Estimates, from a fitted model

Columns: ML-estimated band gap [eV]; ML-estimated enthalpy of formation [eV atom⁻¹]; ML-estimated volume per atom [Å³]
Ba2LaPO6 = 5.68 -3.34 15.5
ILi3O7P2 = 4.72 -2.38 13.3
Ba2Zr2InN5 = 1.90 -1.25 16.6
RbSn0.07Ge0.93Br3 = 2.48 -1.24 35
Si0.83W0.17S0.28O1.72 (space group P-6m2) = 3.50 -2.58 16.1
SnSbSe = 0.65 -0.27 28
SrLiGaF6 = 9.51 -3.46 13.2
Cs2SnBr4.86Cl1.14 = 3.28 -1.56 35
Ta2Tl3AgSe12 = 1.06 -0.46 27
Ba3GeTe5 (space group Pnma) = 0.99 -1.38 37
Na2CdGeS4 = 2.93 -0.95 24
Ba0.1Sr0.9ZnSO (space group P6_3mc) = 3.51 -2.11 19.3
Ba0.96Sr0.04KF3 = 9.91 -3.67 20
Rb2AgNbO4 (space group Fddd) = 3.55 -2.03 20
BaBi2V3O10 = 1.63 -2.31 13.5
Mg3FeRe3O10 = 0.90 -2.14 10.8
Ga0.1In0.9P = 1.48 -0.36 25
ScZn2SbO6 = 3.89 -2.32 11.1
K2Cd3Ge2S8 = 2.91 -0.87 25
Sc0.51Ga0.49N = 3.42 -1.33 12.1
Cs1.92H4HgLi0.08O2Se2 (space group Cccm) = 2.36 -0.91 21
Be0.92Mg0.08O = 9.39 -3.09 7.6
Ba2V2CoO8 = 2.06 -2.70 15.1
RbAlMgHgTe4 = 1.73 -0.77 34
PdAuBr4 = 1.43 -0.33 29
Ni0.096Co0.144Ti2S4 = 0.35 -1.41 18.5
K3La0.98Ce0.02P2O8 = 7.58 -2.95 14.8
Cs1.8Rb0.2S = 3.20 -1.28 40
Zn0.35Hg0.65Se = 0.58 -0.43 26
CsNa2Sb0.94P0.06 = 0.76 -0.51 33
CrSiF3 = 2.80 -2.53 14.1
Na4Hf3O14 = 4.67 -2.13 12.4